Estimated by a model fitted to DFT

We ran ML-estimated HSE06 on the 1NN complex of a single Ca atom replacing Ce with Hf substituting for Ce in ceria (CeO2) (remark: shallow levels aren't counted) and found that its +1/0 transition level relative to the CBM (downward) is 2.74 eV.

When the B_C-O_i pair in diamond is calculated with ML-HSE06 (remark: shallow levels aren't counted), the ε(-1/-3) measured down from the conduction band edge is 0.18 eV.

We ran ML-estimated HSE06 on Nb on Ga's site next to interstitial O in beta-Ga2O3 (C2/m) (remark: shallow levels aren't counted) and found that its 0/-1 level below the conduction band minimum is 0.53 eV.

We ran surrogate HSE06 on Sc on Si's site next to Se on Si's site in silicon (remark: shallow levels aren't counted) and found that its +1/0 transition level relative to the CBM (downward) is 0.2 eV.